ML-r²SCAN+rVV10 gives a neutral Te vacancy in GeSbTe (C2/m) (Te-rich) a defect formation energy of 1.3 eV.
ML-r2SCAN meta-GGA gives a V_Ti^0 center in W4TaTi (Cmmm, No. 65) (Ti-rich growth conditions) a defect formation energy of 4.1 eV.
ML-r2SCAN meta-GGA gives a V_Se^0 center in Ag2BaSe2 (I4_1/amd, No. 141) (Se-rich growth conditions) a defect formation energy of 2.5 eV.
ML-r2SCAN meta-GGA predicts that a neutral Fe vacancy in FeIn2Se4 (I-43m) (Fe-rich) has a defect formation energy of 1.3 eV.
ML-r²SCAN+rVV10 predicts that a V_Cu^0 center in GaCuSb2 (I-42d, No. 122) (Cu-rich growth conditions) has a defect formation energy of 0.6 eV.
ML-r2SCAN meta-GGA predicts that a neutral Ru vacancy in Y5Ru2 (C2/c) (Ru-rich) has a defect formation energy of 1.6 eV.
ML-r2SCAN meta-GGA predicts that a neutral O vacancy in IrCeO4 (Cmmm) (O-rich) has a defect formation energy of 3.5 eV.
ML-r²SCAN+U predicts that a neutral Ti vacancy in MnTi2O6 (Fddd) (Ti-rich) has a defect formation energy of 13.7 eV.
ML-r2SCAN meta-GGA predicts that a V_In^0 center in Cu3In8Al4Ba3 (R3, No. 146) (In-rich growth conditions) has a defect formation energy of 0.7 eV.
ML-r2SCAN meta-GGA predicts that a V_Se^0 center in Zn2LiBSe4 (I-4, No. 82) (Se-rich growth conditions) has a defect formation energy of 3.5 eV.
ML-HSE06 hybrid DFT predicts that a V_O^0 center in Co3Sm2Rb8Se3O17 (P3m1, No. 156) (O-rich growth conditions) has a defect formation energy of 2.2 eV.
ML-r2SCAN meta-GGA gives a neutral As vacancy in Ca2Ni6As5 (I4/mmm) (As-rich) a defect formation energy of 1.9 eV.
ML-r²SCAN+U predicts that a neutral O vacancy in RbLi2VO4 (I-42m) (O-rich) has a defect formation energy of 5.7 eV.
ML-r2SCAN meta-GGA predicts that a V_O^0 center in HfBa2O4 (Pbca, No. 61) (O-rich growth conditions) has a defect formation energy of 6.7 eV.
ML-r²SCAN+U+rVV10 predicts that a V_H^0 center in C3H9F6N3O2In2 (P222_1, No. 17) (H-rich growth conditions) has a defect formation energy of 2.4 eV.
ML-r2SCAN meta-GGA predicts that a neutral C vacancy in Ta2Ru6C (Fm-3m) (C-rich) has a defect formation energy of 0.9 eV.